ML-r2SCAN+rVV10 predicts that α-MoGe2 (001)/cubic BaO (100) (remark: this method failed a lab check) has a separation work of 1.21 J m⁻². ML-r2SCAN+rVV10 gives Ia-3 Lu2O3(110) on Pnma LaYO3(100) (remark: this method failed a lab check) a separation work of 1.76 J m⁻². ML-r2SCAN+rVV10 predicts that bcc Li (100)/cubic TmAu (100) (remark: this method failed a lab check) has a separation work of 1.89 J m⁻². ML-r2SCAN+rVV10 gives Pnma LaScO3(001) on Pm-3m CaTiO3(110) (remark: this method failed a lab check) a separation work of 2.99 J m⁻². ML-r2SCAN+rVV10 gives R-3m Bi(0001) on F-43m BN(110) (remark: this method failed a lab check) a separation work of 0.29 J m⁻². ML-r2SCAN+rVV10 predicts that rhombohedral LiRhO2 (0001)/rhombohedral Ba2BiSbO6 (01-12) (remark: this method failed a lab check) has a separation work of 1.29 J m⁻². ML-r2SCAN+rVV10 gives δ-Ni2Si (001)/tetragonal CaMoO4 (101) (remark: this method failed a lab check) a separation work of 1.01 J m⁻². ML-r2SCAN+rVV10 gives fcc Pb (110)/orthorhombic TaVO5 (100) (remark: this method failed a lab check) a separation work of 0.46 J m⁻². ML-r2SCAN+rVV10 gives cubic NaBr (100)/monoclinic As2Te3 (001) (remark: this method failed a lab check) a separation work of 0.20 J m⁻². ML-r2SCAN+rVV10 gives cubic Ti2C (110)/rhombohedral RbLuSe2 (10-14) (remark: this method failed a lab check) a separation work of 1.36 J m⁻². ML-r2SCAN+rVV10 predicts that C15 YPt2 (100)/TiO2 (112) (I41/amd) (remark: this method failed a lab check) has a separation work of 2.00 J m⁻². ML-r2SCAN+rVV10 gives Fm-3m Fe3Si(110) on P-4m2 CdZnTe2(112) [zincblende (110)] (remark: this method failed a lab check) a separation work of 1.50 J m⁻². ML-r2SCAN+rVV10 predicts that Fddd TiSi2(111) on P63/mmc Er(0001) (remark: this method failed a lab check) has a separation work of 3.24 J m⁻². ML-r2SCAN+rVV10 gives Cmcm ZrSi2(021) on F-43m InP(110) (remark: this method failed a lab check) a separation work of 1.27 J m⁻². ML-r2SCAN+rVV10 predicts that tetragonal Co2B (110)/orthorhombic Bi2TeO5 (100) (remark: this method failed a lab check) has a separation work of 1.63 J m⁻². ML-r2SCAN+rVV10 gives tetragonal WSi2 (101)/cubic CdS (111)A (remark: this method failed a lab check) a separation work of 1.29 J m⁻². ML-r2SCAN+rVV10 gives Pm-3m TbZn(111) on P63/mmc Co(0001) (remark: this method failed a lab check) a separation work of 3.24 J m⁻². ML-r2SCAN+rVV10 gives orthorhombic BaCl2 (001)/orthorhombic Ca2Si (100) (remark: this method failed a lab check) a separation work of 0.76 J m⁻². ML-r2SCAN+rVV10 gives I-42d CaGeN2(001) on R-3m Sr3P2O8(01-12) (remark: this method failed a lab check) a separation work of 1.27 J m⁻². ML-r2SCAN+rVV10 gives orthorhombic GdAlO3 (001)/kesterite Cu2ZnSnS4 (100) (remark: this method failed a lab check) a separation work of 0.96 J m⁻². ML-r2SCAN+rVV10 gives Cmcm SrSn(010) on I-42d CuGaSe2(103), fit 2 (remark: this method failed a lab check) a separation work of 1.16 J m⁻². ML-r2SCAN+rVV10 gives orthorhombic Hf3AlN (001)/orthorhombic RuSb2 (110), lattice match 2 (remark: this method failed a lab check) a separation work of 2.45 J m⁻². ML-r2SCAN+rVV10 predicts that Pm-3m ScF3(100) on I4/mmm Ca4Sb2O(001) (remark: this method failed a lab check) has a separation work of 0.71 J m⁻². ML-r2SCAN+rVV10 predicts that TiO2 (101) (I41/amd)/orthorhombic Y4C5 (010) (remark: this method failed a lab check) has a separation work of 2.15 J m⁻².